Estimates for ideal, clean interfaces

| crystal | theory | work of interfacial separation [J m-2] |
|---|---|---|
| β-Co(110)/hexagonal YSi$_2$(11$\bar{2}$0) stack | ML-estimated r2SCAN+rVV10 | 3.46 |